Machine-learning estimates, not calculations

formula & theory & remark & interfacial work of separation [J/m²] \\
\hline
Pm-3m ScPt3(111) on Fm-3m Co2MnAl(100) & estimated r²SCAN+rVV10 & - & 4.3 \\
Cr$_{2}$AlC(0001) on a RuP$_{2}$(001) substrate & estimated r²SCAN+rVV10 & this method failed a lab check: work of separation & 4.6 \\
Pb(001)–sinoite-type Si$_{2}$N$_{2}$O(110) interface & estimated r²SCAN+rVV10 & this method failed its lab check & 0.8 \\
Cu$_{3}$Ge(100) on a PbI$_{2}$(0001) substrate & estimated r²SCAN+rVV10 & this method failed a lab check: work of separation & 0.3 \\